# Surrogate-model predictions for known or invented materials (not first-principles results)

Task: estimate the ML-r2SCAN result for amorphous SiO2/HfO2 with a mixed-oxide dipole layer (50% B, 50% Ta) (remark: a learned potential made the glass; this method failed a lab check; the HfO2 is largely crystalline).
Answer: threshold shift -0.218 V